| compound | method | remark | work of separation per unit area [J/m^2] |
|---|---|---|---|
| P63/mmc LaSeF(0001) on P63/mmc GaS(0001) | ML-r²SCAN+rVV10 | this method failed a lab check | 0.19 |
| orthorhombic CaSc₂O₄ (001) with an orthorhombic NbB (010) overlayer | ML-r²SCAN+rVV10 | this method failed a lab check | 2.05 |
| tetragonal AgYTe₂ (100) with a D03 Fe₃Al (110) overlayer | ML-r²SCAN+rVV10 | this method failed a lab check | 1.60 |
| MAX-phase Zr₂InN (0001) with a cubic LaCd (111) overlayer | ML-r²SCAN+rVV10 | this method failed a lab check | 2.62 |
| cubic MgAl₂O₄ (110) with a tetragonal NbP (001) overlayer | ML-r²SCAN+rVV10 | this method failed a lab check | 2.00 |
| orthorhombic BaPdS₂ (110) with a cubic KMgF₃ (110) overlayer | ML-r²SCAN+rVV10 | this method failed a lab check | 0.47 |
| cubic ScAuSn (110) with an orthorhombic FeB (001) overlayer | ML-r²SCAN+rVV10 | this method failed a lab check | 2.78 |
| cubic NbO (100) with a cubic LuMg (110) overlayer, coincidence cell 2 | ML-r²SCAN+rVV10 | this method failed a lab check | 2.88 |
| cubic MgSe₂ (110) with a tetragonal MgF₂ (100) overlayer | ML-r²SCAN+rVV10 | this method failed a lab check | 0.79 |
| cubic Cs₂SnCl₆ (100) with an orthorhombic AlGaN₂ (100) [wurtzite (11-20)] overlayer | ML-r²SCAN+rVV10 | this method failed a lab check | 0.25 |
| A15 Cr₃Si (110) with a tetragonal Ta₃B₂ (100) overlayer | ML-r²SCAN+rVV10 | this method failed a lab check | 6.01 |
| I4/mmm Cs2HgO2(101) on Fd-3m ScNi2(111) | ML-r²SCAN+rVV10 | this method failed a lab check | 2.22 |
| α-GaGeTe (0001) with a monoclinic ZrTe₃ (001) overlayer | ML-r²SCAN+rVV10 | this method failed a lab check | 0.28 |
| I222 Ag2BaSnSe4(001) on P4/nmm SnO(001) | ML-r²SCAN+rVV10 | this method failed a lab check | 0.29 |
| rhombohedral NaLuS₂ (101̄4) with a cubic AlAs (110) overlayer, coincidence cell 2 | ML-r²SCAN+rVV10 | this method failed a lab check | 0.60 |
| cubic MgAl₂O₄ (100) with a tetragonal Nb₅Se₄ (110) overlayer, coincidence cell 2 | ML-r²SCAN+rVV10 | this method failed a lab check | 1.31 |
| cubic InP (110) with an orthorhombic HfSi₂ (010) overlayer | ML-r²SCAN+rVV10 | this method failed a lab check | 1.92 |
| Pmmn Ag3Sn(100) on R-3c Zr3O(0001) | ML-r²SCAN+rVV10 | this method failed a lab check | 3.17 |
| tetragonal Zr₂Si (001) with a cubic Bi₂Sn₂O₇ (110) overlayer | ML-r²SCAN+rVV10 | this method failed a lab check | 4.06 |
| I4/mmm TiAl3(101) on F-43m BAs(110), fit 3 | ML-r²SCAN+rVV10 | this method failed a lab check | 2.44 |
| P₂S₃ (010) [P2₁/c] with a delafossite PtCoO₂ (011̄2) overlayer | ML-r²SCAN+rVV10 | this method failed a lab check | 0.66 |
| F-43m ZnSe(110) on Im-3m Ta(100) | ML-r²SCAN+rVV10 | this method failed a lab check | 2.38 |
| orthorhombic Sb₂S₃ (100) with a rhombohedral LiCoO₂ (0001) overlayer | ML-r²SCAN+rVV10 | this method failed a lab check | 0.47 |
| trigonal SiO₂ (101̄0) with a hexagonal Si₃N₄ (101̄0) overlayer | ML-r²SCAN+rVV10 | this method failed a lab check | 3.73 |
| PuBr3-type DyCl₃ (010) with a cubic GaN (110) overlayer | ML-r²SCAN+rVV10 | this method failed a lab check | 0.28 |
| cubic SiC₂N₄ (110) with a D0a TaNi₃ (010) overlayer, coincidence cell 2 | ML-r²SCAN+rVV10 | this method failed a lab check | 1.41 |
| Fd-3m TiW(111) [bcc (111)] on I41/a BaAu2O4(110) | ML-r²SCAN+rVV10 | this method failed a lab check | 6.38 |
| Cmcm Sr3Sn2O7(100) on P-43m Cu3NbSe4(100) | ML-r²SCAN+rVV10 | this method failed a lab check | 0.91 |
| tetragonal Si₃Ge (112) [diamond structure (110)] with a PbFCl-type LaSF (001) overlayer | ML-r²SCAN+rVV10 | this method failed a lab check | 1.03 |
| cubic SrS (100) with a monoclinic MgWO₄ (110) overlayer | ML-r²SCAN+rVV10 | this method failed a lab check | 0.55 |
| monoclinic Pb₂O₃ (101̄) with an orthorhombic TiGe₂ (111) overlayer | ML-r²SCAN+rVV10 | this method failed a lab check | 2.01 |
| I41md NbP(103) on P4mm BaTiO3(210) | ML-r²SCAN+rVV10 | this method failed a lab check | 1.23 |